Calculated results with some random noise added

## hexagonal La2O3, Al_La-Sr_La pair
approximate HSE06 results
remark: the host may rearrange around Al_La–Sr_La(+1)
thermodynamic charge transition level (+1/0) from the valence band: 0.25 eV

## diamond cubic Si, Pt substituting for Si
approximate HSE06 results
+2/+1 level, VBM-referenced: -0.08 eV

## wurtzite AlN [P63mc], Hf on Al's site next to Si on Al's site
approximate HSE06 results
0/-1 thermodynamic level (from VBM): 4.99 eV

## 4H-SiC [P63mc], vanadium (V, which isn't a vacancy) on Si's site next to a vacancy of C
approximate HSE06 hybrid DFT results
transition level above valence band (0/-1): 1.48 eV

## theta-Al2O3, Si on Al's site next to a vacancy of Al
approximate HSE06 results
remark: the host may rearrange around Si_Al–v_Al(0); the host may rearrange around Si_Al–v_Al(-1)
transition level for 0/-1 relative to the VBM: 1.38 eV

## monoclinic ZrO2 [P21/c], F on O's site
approximate HSE06 results
+1/0 level, VBM-referenced: 4.92 eV

## ZB InP, interstitial H atom paired with the Se_P substitutional defect at nearest-neighbour distance
approximate HSE06 results
transition level for +2/0 relative to the VBM: 1.34 eV

## HfO2 [Pca21], complex of zirconium replacing a hafnium atom and a V_Hf vacancy
approximate HSE06 results
remark: Zr_Hf–v_Hf(-4) may not be converged; Zr_Hf–v_Hf can rearrange into a lower defect
transition level above valence band (-2/-4): 1.83 eV

## diamond (C), sulfur on the carbon site beside germanium in place of one carbon atom
approximate HSE06 results
thermodynamic charge transition level (+2/+1) from the valence band: 2.87 eV

## beta-Ga2O3 [C2/m], Zn substituting for Ga with In at a site normally held by Ga as its nearest neighbour
approximate HSE06 results
0/-1 charge-state transition energy above the VBM: 1.11 eV

## hafnon (HfSiO4), B_Si-H_i pair
approximate HSE06 results
ε(+1/0) referenced to the valence band edge: 0.43 eV

## cubic BN, carbon atom occupying a boron site paired with silicon at a boron site
approximate HSE06 results
thermodynamic charge transition level (+2/0) from the valence band: 3.64 eV

## orthorhombic Si2N2O, F on O's site next to a vacancy of O
approximate HSE06 results
remark: at or just beyond a band edge in HSE06
thermodynamic -2/-3 level above the valence band: 6.83 eV

## Hf0.5Zr0.5O2 in hafnia's polar orthorhombic form, with Hf and Zr in alternate (001) planes, complex of an Al_Zr substitution and substitutional Mg on the Hf sublattice
approximate HSE06 results
remark: the host may rearrange around Al_Zr–Mg_Hf(-1); Al_Zr–Mg_Hf can rearrange into a lower defect
ε(-1/-3) referenced to the valence band edge: 0.97 eV

## wurtzite GaN [P63mc], nearest-neighbor pair of a Mn_Ga substitution and an Al_Ga substitution
approximate HSE06 results
+2/+1 ionization level above the VBM: 0.21 eV

## B1 MgO, Al on Mg's site next to Li on Mg's site
approximate HSE06 results
thermodynamic charge transition level (+1/0) from the valence band: 0.29 eV

## alpha-BeO, single H interstitial in the first coordination shell of the O monovacancy
approximate HSE06 results
remark: the atom fills the vacancy
position of the +1/-1 level above the VBM: 6.76 eV

## β-Si3N4, complex of boron replacing a silicon atom and silicon on the nitrogen site
approximate HSE06 results
remark: B_Si–Si_N(0) can rearrange into a lower defect; B_Si–Si_N can rearrange into a lower defect
ε(+1/0) − E_V: 1.96 eV